Values estimated by a neural network for known or invented materials (not simulated directly).

We ran ML-HSE06 + SOC on GaSb/Al0.625Ga0.375Sb on InP(001) (remark: this method failed a lab check) and found that its Ev(GaSb) - Ev(Al₀.₆₂₅Ga₀.₃₇₅Sb) is 0.3 eV. We ran ML-HSE06 + SOC on the Al₀.₉₃₇₅Ga₀.₀₆₂₅As₀.₆₂₅P₀.₃₇₅/AlPSb (37.5% Sb) heterojunction on a (001) GaAs substrate (remark: this method failed a lab check) and found that its Ev(Al₀.₉₃₇₅Ga₀.₀₆₂₅As₀.₆₂₅P₀.₃₇₅) - Ev(AlP₀.₆₂₅Sb₀.₃₇₅) is -0.6 eV.